Surrogate-model predictions

crystal, case, theory, remark, +3/+1 ionization level above the VBM [eV]
polar orthorhombic HfO2, Mg replacing a Hf atom beside As at an O site, estimated HSE06, shallow levels aren't counted, 2.29